| Formula | Space group | Theory | Volume-normalized absorption cross section of a small nanosphere in water (400–700 nm) [μm²/μm³] |
|---|---|---|---|
| PSe₂Y₄Zn | P2/m, No. 10 | ML-DFT-r2SCAN | 19 |
| AgGe₃LaYb | Fmmm, No. 69 | ML-DFT-r2SCAN | 13 |
| Ir₃MnSc₄ | P4/mmm, No. 123 | ML-DFT-r2SCAN | 21 |
| Cu₂Ga₄Pt | R3m, No. 160 | ML-DFT-r2SCAN | 16 |
| Ga₃In₂La₉O₄ | Pm, No. 6 | ML-DFT-r2SCAN | 22 |
| Mn₁₂Zr | C2, No. 5 | ML-DFT-r2SCAN | 13 |
| Mn₃Pd₂₁Ru₁₅Si₁₆W | Fm-3m, No. 225 | ML-DFT-r2SCAN | 14 |
| Au₃Ba | Pnma, No. 62 | ML-DFT-r2SCAN | 24 |